Estimates, from a fitted model

Columns: ML-estimated band gap [eV]; ML-estimated heat of formation [eV/at.]
CuFe0.93Mn0.07O2: 1.3 -1.3
Zn0.9Ga0.1P0.33S0.67: 2.5 -0.8
SrNaAsS4: 2.8 -1.1
RbAs0.06Sm0.94GeSe4: 2.1 -1.3
CoC2N2O2 (C2/m, no. 12): 3.9 -0.49
Na1.8Ag0.2SrGeS4: 3.3 -1.3
Cs2P3H5O11: 7.2 -2.0
Sb0.03P0.97RuS: 1.2 -0.67